# Predictions of a model fitted to DFT for possibly hypothetical materials

Q: What does ML-r2SCAN give for BaCu2As2 (I4/mmm)?
A: The reflectance at 450 nm is 30.4 %.

Task: estimate the ML-r2SCAN result for La12SnSi6 (Im-3).
Answer: reflectance at 450 nm 51.6 %

Q: What does ML-r2SCAN give for SrLa3Cu4Ir6O7 (I4/mmm)?
A: The reflectance at 450 nm is 38.2 %.

Q: What does ML-r2SCAN give for Pr5Hg3 (P2/m)?
A: The reflectance at 450 nm is 53.2 %.

Task: estimate the ML-r2SCAN result for Co5Au2Bi (I4/mmm).
Answer: reflectance at 450 nm 56.2 %

Q: What does ML-r2SCAN give for V9B4Au2C2 (Pmmm)?
A: The reflectance at 450 nm is 53.8 %.

Q: What does ML-r2SCAN give for MnZn2Sn (P21/m)?
A: The reflectance at 450 nm is 63.2 %.

Q: What does ML-r2SCAN give for Li4Ga2Al (R-3m)?
A: The reflectance at 450 nm is 58.9 %.

Q: What does ML-r2SCAN give for TiGePtFe (I-4m2)?
A: The reflectance at 450 nm is 53.2 %.

Q: What does ML-r2SCAN give for La3Ti15Mn4Cr8 (P-4m2)?
A: The reflectance at 450 nm is 52.5 %.

Q: What does ML-r2SCAN give for Ba3Ir4Zn4 (I-43m)?
A: The reflectance at 450 nm is 46.6 %.

Q: What does ML-r2SCAN give for Hf2CuZn (P4mm)?
A: The reflectance at 450 nm is 54.1 %.

Task: estimate the ML-r2SCAN result for CaLu5O8 (F-43m).
Answer: reflectance at 450 nm 5.2 %

Task: estimate the ML-r2SCAN+rVV10 result for Ca2Th4P5 (R-3m).
Answer: reflectance at 450 nm 31.3 %

Q: What does ML-r2SCAN give for Ta2CuV6Al (R-3m)?
A: The reflectance at 450 nm is 55.5 %.

Task: estimate the ML-r2SCAN+rVV10 result for NaTi2AsAu2 (R-3m).
Answer: reflectance at 450 nm 45.1 %

Task: estimate the ML-r2SCAN result for Mo5Ga4 (I4/m).
Answer: reflectance at 450 nm 52.8 %

Task: estimate the ML-r2SCAN result for Y4LaCu5 (P4/mmm).
Answer: reflectance at 450 nm 37.3 %

Task: estimate the ML-r2SCAN result for MgOsZn2 (I4/mmm).
Answer: reflectance at 450 nm 45.7 %

Task: estimate the ML-r2SCAN+rVV10 result for Ba2YO3 (P-1).
Answer: reflectance at 450 nm 7.2 %

Q: What does ML-r2SCAN give for Ca4Si2Bi2PdRh (C2/m)?
A: The reflectance at 450 nm is 43.4 %.

Task: estimate the ML-r2SCAN+rVV10 result for TlPtSe (C2/m).
Answer: reflectance at 450 nm 43.9 %

Task: estimate the ML-r2SCAN result for YRh6Sn6 (Immm).
Answer: reflectance at 450 nm 44.4 %

Task: estimate the ML-r2SCAN result for Sr2Y3In6Ga4Ni10 (Pmmm).
Answer: reflectance at 450 nm 46.3 %

Q: What does ML-r2SCAN+rVV10 give for Pt3AuBi8 (R-3)?
A: The reflectance at 450 nm is 64.1 %.

Task: estimate the ML-r2SCAN result for ScNiC2 (Amm2).
Answer: reflectance at 450 nm 38.2 %

Task: estimate the ML-r2SCAN result for AuSi2 (Pnnm).
Answer: reflectance at 450 nm 52.2 %

Q: What does ML-r2SCAN give for LaCd4Zn2 (R-3m)?
A: The reflectance at 450 nm is 63.4 %.

Task: estimate the ML-r2SCAN result for Ti3Pd4Al2 (C2/m).
Answer: reflectance at 450 nm 47.3 %

Task: estimate the ML-r2SCAN result for Zr4MgAgGa2 (Cccm).
Answer: reflectance at 450 nm 48.5 %

Task: estimate the ML-r2SCAN+rVV10 result for ZnGa2BiOsAu (Aea2).
Answer: reflectance at 450 nm 51.1 %

Task: estimate the ML-r2SCAN result for Y5MgTlIn10Pd10 (R-3).
Answer: reflectance at 450 nm 48.6 %